Calculated results with some random noise added

crystal & case & functional & result \\
\hline
hafnon, HfSiO4 & Al in interstitial configuration carrying total charge +1 & approximate r2SCAN & hopping barrier for long-range diffusion (in all three dimensions) 1.82 eV \\
Ga2O3 & +2 state of Zn on interstitial sites, β-phase & approximate HSE06 & migration barrier (along [0 1 0]) 0.86 eV \\